| Crystal | Method | Remark | per-atom formation energy [eV atom⁻¹] |
|---|---|---|---|
| P0.61Ga0.28Ta0.11 glass | ML-r²SCAN+rVV10 | a learned potential made the glass | -0.35 |
| Si0.78N0.14O0.08 glass (2.383 g/cc) | ML-r²SCAN+rVV10 | a learned potential made the glass | -0.35 |